Co$_{2}$TeBr$_{2}$ (space group #119) / ML-r2SCAN+rVV10 / B$_{0}$ 21.0 GPa
Ti3SeS (space group R3) / ML-PBEsol / B$_{0}$ 138 GPa
Si$_{0.84}$Ba$_{0.06}$Al$_{0.05}$B$_{0.05}$O$_{1.544}$N$_{0.231}$ glass / ML-r²SCAN (remark: a learned potential made the glass) / ε(0) 5.19
TiNi on Si(111), with segregated Ge / ML-r²SCAN / areal energy density of the interface -0.19 J m⁻²
YAlP$_{2}$ (space group #156), Vac$_{P}$ / ML-HSE06 (remark: further charges may be stable) / (0/−1) charge transition level above the VBM 1.41 eV
Sc$_{2}$ZrAl (space group #123) / ML-r²SCAN / B$_{0}$ 77 GPa
In0.375Ga0.625As0.8125Sb0.1875/Al0.9375Ga0.0625As on GaAs(001) / ML-HSE06+SOC (remark: this method failed a lab check) / conduction band discontinuity ΔE$_{c}$ (positive if higher in Al$_{0.9375}$Ga$_{0.0625}$As) 0.41 eV
Pd(111)/LiNbO$_{3}$(11$\bar{2}$0) / ML-r2SCAN+rVV10 with HSE06 band edges / Schottky barrier Φ$_{n}$ 1.40 eV
NaYPt$_{6}$Pa$_{2}$B$_{2}$ (space group #191), (10$\bar{1}$1) surface plane / ML-r²SCAN / surface energy 1.46 J m⁻²
Sn (space group #227), dilute Cu dopant / ML-r²SCAN / solution energy relative to the elemental solute 1.29 eV
Zr$_{23}$Zn$_{3}$C$_{4}$O$_{4}$ (space group #2), (0 0 1) surface plane / ML-r2SCAN+rVV10 / surface energy 1.99 J m⁻²
GaPdSn (space group #62), (1 0 0) surface plane / ML-r²SCAN / WF 4.45 eV
F-43m BAs(111)B on I4/mcm Ni2B(101) / ML-r2SCAN+rVV10 (remark: this method failed a lab check) / separation work 3.33 J m⁻²
Y3Au7Sn3 (space group P63/m), (10-11) surface / ML-r²SCAN / surface energy 0.94 J m⁻²
β-AlIn0.25Ga0.75O3/β-Al0.25In0.5Ga1.25O3 on β-In0.25Ga1.75O3(010) / an ML model of a dielectric-dependent hybrid+SOC (remark: this method failed a lab check) / valence band discontinuity ΔE$_{v}$ (positive if higher in β-AlIn$_{0.25}$Ga$_{0.75}$O$_{3}$) -0.18 eV
50.4La$_{2}$O$_{3}$–37.6BaO–7.5TeO$_{2}$–4.5ZrO$_{2}$ glass (mol%) / ML-r²SCAN (remark: a learned potential made the glass) / ε(0) 22.6
R-3m PdCoO2(0001) on P312 SrGeTeO6(11-20) / ML-r2SCAN+rVV10 with HSE06 band edges (remark: this method failed a lab check) / Schottky barrier Φ$_{n}$ 1.89 eV
Zn (space group #227), dilute Fe dopant / ML-r²SCAN / solution energy relative to the elemental solute 0.63 eV
Sr$_{2}$AlCu$_{4}$O$_{8}$ (space group #164) / ML-r²SCAN / predicted bandgap energy 0.00 eV
BaPd$_{2}$Se$_{3}$ (space group #92) / ML-r²SCAN / electron effective mass 0.85 m0
Gd$_{2}$Y$_{2}$O$_{4}$TeF$_{2}$ (space group #194) / ML-r²SCAN / static k value 17.7
Na14Y3Ta7TiAg10S36 (space group P-1), at 300 K / ML-r2SCAN+rVV10 / isotopically pure lattice thermal conductivity 0.48 W/mK
solid solution of lithium in copper at a temperature of 400 K / ML-r²SCAN / ΔG$_{seg}$ at grain boundaries -0.28 eV
CoPd$_{2}$Se$_{2}$ (space group #72), (0 1 1) surface plane / ML-RPBE / H adsorption energy (RPBE) 0.17 eV
Cs$_{3}$RbAu$_{4}$ (space group #11) / ML-HSE06 / predicted bandgap energy 0.61 eV
BaPd (space group P63/mmc), (21-30) surface / ML-r²SCAN / surface energy 0.60 J m⁻²
Cu3PSe3S (space group Cm), at 300 K / ML-r2SCAN+rVV10 / isotopically pure lattice thermal conductivity 3.12 W/mK
CrZrSnS6 (space group P1) / ML-r2SCAN+U / hole mass 1.86 m0
YGa3(BO3)4 (space group R32), N on O's site, in the growth that favours it most / ML-r2SCAN with HSE06 band edges (remark: further charges may be stable) / formation energy for E$_{F}$ in the middle of the band gap 2.15 eV
amorphous Pb51W33Te16 oxide / ML-r2SCAN+rVV10 (remark: a learned potential made the glass) / ρ 7.35 g cm⁻³
Mg$_{6}$Zr$_{6}$Al$_{3}$Ga$_{4}$Fe$_{2}$ (space group #107) / ML-r²SCAN / modulus of rigidity 48.4 GPa
ZrSnSiO$_{6}$ (space group #66) / ML-HSE06 / predicted bandgap energy 4.35 eV